Estimates, from a fitted model

# ML-estimated coefficient of linear thermal expansion [10⁻⁶/K]; ML-estimated enthalpy of formation ΔH_f [eV per atom]; ML-estimated melting temperature [K]; ML-estimated thermal conductivity [W/m·K]
InP0.96Sb0.04: 4.7 -0.34 1242 22.8
Hf0.02Zr0.98MnF6.5: 16.7 -3.55 1089 2.01
Br7Cs5Pb: 38.8 -1.79 827 0.317
Pd3.49Y0.01Sb1.2N0.8: 13.7 -0.29 1188 14.2
Y0.9Zr0.1: 10.1 -0.09 1548 5.8
CuMgO4Pd: 8.8 -1.33 1406 5.2
TaCuAu5: 13.4 -0.06 1308 29.4
AlO6Y3: 9.4 -3.84 2412 4.77